Estimated by a model fitted to DFT

{"formula": "monoclinic HfO2", "case": "complex of Lu at a site normally held by Hf and O at an interstitial site at nearest-neighbour separation", "xc": "ML-estimated HSE06", "remark": "shallow levels aren't counted", "transition level above valence band (-1/-3) [eV]": 2.7}
{"formula": "InGaZnO4", "sg": "P2/m", "case": "Al on Zn's site next to Sr on Ga's site, an ordered alloy", "xc": "ML-HSE06", "binding energy for E_F pinned at mid-gap [eV]": 0.43}
{"formula": "Y2O3", "sg": "Ia-3", "case": "vanadium migration by the interstitial mechanism, bixbyite, charge +1", "xc": "estimated DFT-r2SCAN", "migration barrier [eV]": 1.68}
{"formula": "Hf0.5Zr0.5O2 in hafnia's polar orthorhombic form, with Hf and Zr in alternate (001) planes", "case": "complex of a Sc atom occupying a Hf site and a Hf interstitial", "xc": "ML-HSE06", "binding energy when E_F lies at the conduction band's bottom [eV]": 0.12}
{"formula": "silicon", "case": "C_Si-P_Si pair", "xc": "ML-estimated HSE06", "charge-conserving binding energy for C_Si(0) + P_Si(+1) + e⁻ → C_Si–P_Si(0) [eV]": -0.09}
{"formula": "α-quartz SiO2", "case": "Be on Si's site next to N on O's site", "xc": "ML-estimated HSE06", "binding energy (positive if they attract) (Be_Si(-2) + N_O(0) → Be_Si–N_O(-2)) [eV]": -0.03}
{"formula": "4H-SiC", "case": "nearest-neighbour pair of the Ag_Si substitutional defect and substitutional Pt on the Si site", "xc": "ML-estimated HSE06", "remark": "shallow levels aren't counted", "transition level above valence band (+1/0) [eV]": 0.41}
{"formula": "molybdenite (MoS2)", "sg": "P63/mmc", "case": "Nb atom occupying a Mo site next to an extra, interstitial Fe atom", "xc": "ML-predicted HSE06", "binding energy of the complex formed via Nb_Mo(-1) + Fe_i(+1) → Nb_Mo–Fe_i(0) [eV]": 0.53}
{"formula": "rhombohedral LaAlO3", "case": "As substituting for O next to Cu in place of one Al atom", "xc": "estimated HSE06", "energy released by the reaction As_O(+3) + Cu_Al(-1) → As_O–Cu_Al(+2) [eV]": 1.93}
{"formula": "C", "sg": "Fd-3m", "case": "Be interstitial [+2], diamond-cubic", "xc": "ML-predicted r2SCAN", "migration enthalpy [eV]": 1.25}
{"formula": "zinc-blende GaAs", "case": "Ba on Ga's site next to Ga on As's site", "xc": "surrogate HSE06", "remark": "shallow levels aren't counted", "+1/0 level relative to the VBM [eV]": 0.38}
{"formula": "GeO2", "case": "0 state of diffusing Co interstitials, rutile", "xc": "estimated HSE06", "kinetic barrier to long-range diffusion [eV]": 0.35}
{"formula": "theta-Al2O3", "sg": "C2/m", "case": "C in place of one O atom paired with a Nb_Al substitution", "xc": "ML-HSE06", "remark": "shallow levels aren't counted", "+5/+4 level below the conduction band minimum [eV]": 5.76}
{"formula": "bixbyite In2O3", "case": "Ge_In substitution next to S in place of one O atom", "xc": "surrogate HSE06", "remark": "shallow levels aren't counted", "ε(+3/+1) − E_V [eV]": 1.32}
{"formula": "GaN", "case": "Zr_Ga bound to a nearest-neighbour Ga vacancy in charge state -2, wurtzite", "xc": "ML-predicted r2SCAN", "activation energy for migration [eV]": 2.37}
{"formula": "wurtzite AlN", "case": "Mo_Al-O_N complex", "xc": "surrogate HSE06", "binding energy with the Fermi level at the valence band's top [eV]": -2.22}
{"formula": "bulk 2H-WSe2", "case": "nearest-neighbour pair of Nb on the W sublattice and a single Mn interstitial", "xc": "ML-HSE06", "remark": "shallow levels aren't counted", "ε(+1/0) referenced to the valence band edge [eV]": 1.24}
{"formula": "BeO", "sg": "P63mc", "case": "F migration by the vacancy mechanism, wurtzite, on O's site, paired with a vacancy of O, charge +1", "xc": "ML-r2SCAN", "activation energy for migration [eV]": 4.63}
{"formula": "rutile SnO2", "case": "Mg_Sn-Na_i complex", "xc": "estimated HSE06", "energy gain upon Mg_Sn(-1) + Na_i(+1) → Mg_Sn–Na_i(0) [eV]": 0.9}
{"formula": "monoclinic ZrO2", "case": "H_i-N_i complex", "xc": "ML-HSE06", "complex binding energy, H_i(+1) + N_i(+1) → H_i–N_i(+2) [eV]": 0.19}
{"formula": "sphalerite (SZn)", "case": "defect pair of the vanadium interstitial and the Li interstitial", "xc": "ML-HSE06 hybrid DFT", "E_b ((Li_i–vanadium_i) (q = 0) from Li_i (q = +1) + vanadium_i (q = -1), energy released on pairing) [eV]": 1.11}
{"formula": "beta-Ga2O3", "case": "nearest-neighbour configuration of substitutional N on the O site and O at an interstitial site", "xc": "ML-estimated HSE06", "binding energy in the neutral charge state [eV]": 0.65}
{"formula": "cubic BN", "case": "single B vacancy directly beside Re on the B sublattice", "xc": "surrogate HSE06", "binding energy of the 0 complex [eV]": 3.96}
{"formula": "HfSiO4", "sg": "I41/amd", "case": "As on O's site next to Y on Si's site", "xc": "estimated HSE06", "neutral-state association energy [eV]": 2.93}
{"formula": "ZB InP", "case": "1NN complex of substitutional Re on the In site with Se on the P sublattice", "xc": "ML-estimated HSE06", "E_B (neutral) [eV]": 0.24}
{"formula": "zinc-blende AlAs", "case": "1NN complex of Ge substituting for Al with a single Na interstitial", "xc": "estimated HSE06", "fixed-charge binding energy for Ge_Al(+1) + Na_i(+1) → Ge_Al–Na_i(+2) [eV]": -0.37}
{"formula": "zinc-blende SiGe", "sg": "F-43m", "case": "As_Si-N_i complex, an ordered alloy", "xc": "ML-estimated HSE06", "binding energy at E_F = the conduction band's bottom [eV]": 0.54}
{"formula": "β-Si3N4", "sg": "P63/m", "case": "Li-on-Si substitution adjacent to a vacancy on the N sublattice", "xc": "surrogate HSE06", "remark": "shallow levels aren't counted", "transition level above valence band (0/-2) [eV]": 1.83}
{"formula": "rutile TiO2", "sg": "P42/mnm", "case": "nearest-neighbor pair of a Li_Ti substitution and substitutional K on the Ti sublattice", "xc": "estimated HSE06", "remark": "shallow levels aren't counted", "thermodynamic charge transition level (-2/-4) from the valence band [eV]": 1.15}